hexagonal Mn$_{6}$PbSn (No. 187); ML-r2SCAN; unscreened plasma frequency: 2.93 eV
tetragonal Sr$_{2}$TiPd$_{3}$As$_{4}$ (No. 115); ML-r2SCAN; unscreened plasma frequency: 3.09 eV
monoclinic La$_{3}$Au$_{7}$Ru$_{4}$ (No. 12); ML-r2SCAN; unscreened plasma frequency: 2.44 eV
orthorhombic Y$_{6}$Hf$_{5}$CrGe$_{5}$Ru$_{5}$ (No. 47); ML-r2SCAN; unscreened plasma frequency: 2.32 eV